Estimates, from a fitted model

Columns: ML-estimated energy gap [eV]; ML-estimated Debye temperature [kelvins]; ML-estimated static dielectric constant; ML-estimated total thermal conductivity [W/(cm K)]
Te₀.₄S₀.₆: 1.7 170 16.7 0.0160
SrHf₂PbO₆: 4.0 407 53 0.0208
ScCuPdS₃: 1.0 281 18.9 0.0203
Mg0.12Cd0.88Se: 2.0 185 9.3 0.0289
Sr₂Cd₀.₉₇Be₀.₀₃As₂: 1.2 243 16.1 0.0114
CuIn₀.₈₃Al₀.₁₇Se₂: 1.2 227 11.4 0.0281
MnC₀.₁₅S₁.₈₅: 2.1 315 13.2 0.0207
P₁.₉₆As₀.₀₄O₃: 5.3 280 5.2 0.0326
Cu₁.₈₀₄₈Ca₀.₁₁₅₂O₀.₉N₀.₁₈: 1.9 264 10.1 0.0157
BaLiAs0.05Sb0.95S3: 2.3 227 16.6 0.0075
Zn₀.₉₄Mn₀.₀₆S: 3.5 333 8.8 0.083
Cs₉Hf₃Ta₂Tl₉Se₂₀: 1.7 124 15.3 0.00305
SrSF: 2.8 325 8.5 0.0206
Pm3̄m Sr₀.₇₂Ca₀.₂₈TiO₃: 3.3 558 382 0.0469
LiFe(SeO₃)₂: 2.6 335 11.0 0.0247
MnTl₂Te₂: 0.9 122 26.6 0.0063